Estimates from a network trained on simulations for possibly hypothetical materials (not simulated directly).

ML-r2SCAN meta-GGA run on Ta7Ir6 (R-3m, rhombohedral) finished: shear modulus of elasticity = 128 GPa